Estimated by a model fitted to DFT

Si, complex of a substitutional Bi impurity and an interstitial Mn atom
functional: surrogate HSE06
association energy for neutral defects (energy cost of separating the pair): 0.44 eV

hexagonal La2O3 (space group P-3m1, No. 164), complex of La-site Sn and O-site Te
functional: surrogate HSE06
association energy for Sn_La• + Te_O•••••• ⇌ (Sn_La-Te_O)••••••• (energy cost of separating the pair): 0.27 eV

monoclinic ZrO2 (space group P21/c, No. 14), complex of an interstitial Co atom and the O self-interstitial
functional: ML-estimated HSE06
association energy for Co_i••• + O_i× ⇌ (Co_i-O_i)••• (energy cost of separating the pair): 0.31 eV

GaN, complex of Ga-site C and Ga-site Lu
functional: estimated HSE06
association energy for C_Ga•• + Lu_Ga× ⇌ (C_Ga-Lu_Ga)•• (energy cost of separating the pair): 0.74 eV

cubic Y2O3 (space group Ia-3, No. 206), complex of O-site As and an interstitial Cu atom
functional: surrogate HSE06
association energy for neutral defects (energy cost of separating the pair): 3.24 eV

rutile SnO2 (space group P42/mnm, No. 136), complex of Sn-site In and an interstitial Fe atom
functional: ML-HSE06
association energy for In_Sn′ + Fe_i• ⇌ (In_Sn-Fe_i)× (energy cost of separating the pair): 0.69 eV

alpha-quartz SiO2, complex of O-site N and the O self-interstitial
functional: estimated HSE06
association energy for N_O′ + O_i′′ ⇌ (N_O-O_i)′′′ (energy cost of separating the pair): -1.53 eV

MgO (space group Fm-3m), Te on O's site next to interstitial Cl
functional: estimated HSE06
association energy for Te_O× + Cl_i• ⇌ (Te_O-Cl_i)• (energy cost of separating the pair): 0.76 eV

α-Al2O3, complex of Al-site Li and an interstitial H atom
functional: ML-HSE06
association energy for Li_Al′ + H_i• ⇌ (Li_Al-H_i)× (energy cost of separating the pair): 1.39 eV

zinc blende ZnS, complex of Zn-site Mg and an interstitial Mn atom
functional: estimated HSE06
association energy for Mg_Zn× + Mn_i′ ⇌ (Mg_Zn-Mn_i)′ (energy cost of separating the pair): 0.17 eV

HfZrO4 (space group Pc), Be on Zr's site next to Ge on Zr's site, an ordered alloy
functional: ML-predicted HSE06
association energy for Be_Zr• + Ge_Zr• ⇌ (Be_Zr-Ge_Zr)•• (energy cost of separating the pair): 0.66 eV

HfSiO4 (space group I41/amd), Al on Si's site next to Ba on Si's site
functional: ML-HSE06
association energy for Al_Si′ + Ba_Si• ⇌ (Al_Si-Ba_Si)× (energy cost of separating the pair): 0.68 eV

wurtzite AlN (space group P63mc), Sr on Al's site next to interstitial N
functional: ML-HSE06
association energy for Sr_Al× + N_i• ⇌ (Sr_Al-N_i)• (energy cost of separating the pair): 1.29 eV

2H-WS2 (space group P63/mmc, No. 194), complex of S-site N and an interstitial O atom
functional: estimated HSE06
association energy for neutral defects (energy cost of separating the pair): 0.44 eV

3C-SiC (space group F-43m), Cl on C's site next to Ga on C's site
functional: ML-HSE06
association energy for Cl_C••• + Ga_C× ⇌ (Cl_C-Ga_C)••• (energy cost of separating the pair): 0.4 eV

c-BN, complex of B-site Na and an interstitial Co atom
functional: ML-predicted HSE06
association energy for p-type limit, E_F = E_v (energy cost of separating the pair): 1.54 eV